Crystal  Space group  System  Theory  Remark  Transition level above valence band (0/-1) [eV]
AlGaBaTe₄  P4/nbm  K substituting for Ba (K_{Ba})  ML-r2SCAN+rVV10 with HSE06 band edges  further charges may be stable  0.08
Sr₃P₄  Fdd2  Ge substituting for P (Ge_{P})  ML-HSE06  further charges may be stable  0.79
Nb3Sb2Te5  I-43m  N on Te's site  ML-HSE06  further charges may be stable  0.78
ordered Hg₀.₂₅Cd₀.₇₅Se  Pmn2₁  Li substituting for Cd (Li_{Cd})  ML-r2SCAN+rVV10 with HSE06 band edges  further charges may be stable  0.04
In4Sb2AsIO10  P4/mmm  I vacancy  ML-r2SCAN with HSE06 band edges  further charges may be stable  1.84
titanium orthosilicate  F-43m  H interstitial (Hᵢ)  ML-HSE06  further charges may be stable  5.00
Sc₂MgF₈  C2/m  F vacancy (V_{F})  ML-HSE06  further charges may be stable  8.08
strontium gallate  P2₁/c  Li substituting for Sr (Li_{Sr})  ML-r2SCAN with HSE06 band edges  further charges may be stable  1.58